Machine-learning estimates, not calculations

| formula | functional | remark | work of separation [J/m²] |
|---|---|---|---|
| HoRh(100) [Pm-3m] covered by YMg(100) [Pm-3m] | ML-predicted r2SCAN+rVV10 | - | 3.5 |
| Ti2O(10-10) [P-3m1] covered by WC(10-11) [P-6m2] | ML-predicted r2SCAN+rVV10 | - | 5.12 |
| CaTiO3(010) [Pnma] covered by AlInN2(010) [Pmc2_1] [wurtzite (10-10)] | ML-predicted r2SCAN+rVV10 | - | 1.52 |
| Nb3B4(101) [Immm] covered by YGa2(11-20) [P6/mmm] | ML-predicted r2SCAN+rVV10 | - | 3.51 |
| Fd-3m Bi2Ru2O7(100) on I4/mmm CaO2(001) | ML-predicted r2SCAN+rVV10 | this method failed a lab check: work of separation | 1.36 |
| C2/m CuAl(001) on Pm-3m SrTiO3(100) | ML-predicted r2SCAN+rVV10 | this method failed a lab check: work of separation | 2.14 |
| P4mm BaTiO3(210) on R-3m SrZrN2(10-14) | ML-predicted r2SCAN+rVV10 | - | 1.57 |
| Pd7Se4(110) [P2_12_12] covered by MoGe2(001) [Pnma] | ML-predicted r2SCAN+rVV10 | - | 2.8 |
| Ba2ZnAs2(010) [Ibam] covered by MgCl2(0001) [P-3m1] | ML-predicted r2SCAN+rVV10 | - | 0.29 |
| Hf2Si(001) [I4/mcm] covered by V(110) [Im-3m] | ML-predicted r2SCAN+rVV10 | - | 4.13 |
| Co2B(110) [I4/mcm] covered by TbTe(100) [Fm-3m] | ML-predicted r2SCAN+rVV10 | - | 2.48 |
| TaP(001) [I4_1md] covered by NbPd3(112) [I4/mmm] | ML-predicted r2SCAN+rVV10 | - | 4.62 |
| Zr(10-11) [P6_3/mmc] covered by In(110) [I4/mmm] | ML-predicted r2SCAN+rVV10 | - | 2.72 |
| Zr5Te6(10-11) [P-3m1] covered by TiRe(100) [Pm-3m] | ML-predicted r2SCAN+rVV10 | - | 2.75 |
| Pb(100) [Fm-3m] covered by TiSi2(010) [Cmcm] | ML-predicted r2SCAN+rVV10 | - | 1.64 |
| Rh(001) on NaTaO3(001) (orthorhombic perovskite structure) | ML-predicted r2SCAN+rVV10 | this method failed a lab check: a work of adhesion's change between two substrates | 1.39 |